# Learned estimates of DFT results for real and hypothetical materials (not first-principles results)

ML-r²SCAN+rVV10 gives bilayer Y3Te4 (remark: this method failed a lab check) a work of separation of 0.29 J/m^2. ML-r²SCAN+rVV10 gives two-layer TiSBr (remark: this method failed a lab check) a work of separation of 0.25 J/m^2. ML-r²SCAN+rVV10 predicts that two-layer NaPSe₃ (remark: this method failed a lab check) has a work of separation of 0.23 J/m^2. ML-r²SCAN+rVV10 predicts that two-layer BaCNTeCl(H₂O) (remark: this method failed a lab check) has a work of separation of 0.47 J/m^2. ML-r²SCAN+rVV10 predicts that two-layer InRhS₃ (remark: this method failed a lab check) has a work of separation of 0.37 J/m^2. ML-r²SCAN+rVV10 predicts that two-layer Fe₃S₄ (remark: this method failed a lab check) has a work of separation of 0.38 J/m^2. ML-r²SCAN+rVV10 gives two-layer Sr₂CuO₂Br₂ (remark: this method failed a lab check) a work of separation of 0.30 J/m^2. ML-r²SCAN+rVV10 predicts that two-layer GeNbS₄ (remark: this method failed a lab check) has a work of separation of 0.31 J/m^2. ML-r²SCAN+rVV10 predicts that two-layer WCu₂Se₄ (remark: this method failed a lab check) has a work of separation of 0.31 J/m^2. ML-r²SCAN+rVV10 predicts that two-layer TaOBr₂ (remark: this method failed a lab check) has a work of separation of 0.23 J/m^2. ML-r²SCAN+rVV10 gives two-layer TaIrSe₄ (remark: this method failed a lab check) a work of separation of 0.34 J/m^2. ML-r²SCAN+rVV10 gives two-layer TaVSe₃ (remark: this method failed a lab check) a work of separation of 0.34 J/m^2.